ML estimates for real and hypothetical materials (not simulated directly):

When ThPt12 (space group R-3m, rhombohedral) is calculated with ML-r2SCAN, the predicted VBM–CBM gap is 0.00 eV. We ran ML-r2SCAN on RbMgIrUO6 (space group P4/nmm) and found that its modulus of rigidity is 63 GPa. We ran ML-r2SCAN on Ca8Gd15BCl32 (space group C2/m, monoclinic) and found that its modulus of rigidity is 14.8 GPa. When a C-for-P substitution (C(P)) in Si3P4 (space group P-43m, cubic) is calculated with ML-r2SCAN with HSE06 band edges (remark: further charges may be stable), the acceptor ionization energy (0/−1) is 0.36 eV. When Y3MoAl3GeSi (space group P-6, hexagonal) is calculated with ML-r2SCAN, the modulus of rigidity is 68 GPa. When the (110) surface of Sc6Zn2Ga (space group Pmm2) is calculated with ML-r2SCAN, the surface energy per unit area is 1.36 J/m^2. When a (130) slab of Ta3AlSe (space group Cmcm, orthorhombic) is calculated with ML-r2SCAN, the vacuum work function is 4.14 eV. We ran ML-RPBE on a (001) slab of TiV (space group P21/m, monoclinic) and found that its RPBE-calculated hydrogen adsorption energy ΔE_H* is -0.88 eV. We ran ML-r2SCAN on Ti3TaB4 (space group P-3m1, trigonal) and found that its average linear thermal expansivity at T = 300 K is 5.7 10⁻⁶/K. We ran ML-r2SCAN+rVV10 on Pmmn Cu3Sn(001) on R-3m MgB9N(10-11) (remark: this method failed a lab check) and found that its ideal work of separation (W_sep) is 2.21 J/m^2. We ran ML-r2SCAN on Sc2CrRu3 (space group P63/mmc) and found that its E_form is -0.32 eV per atom. When SrTh(BO3)2 (space group Pmc21) is calculated with ML-HSE06, the ε(0) is 14.0.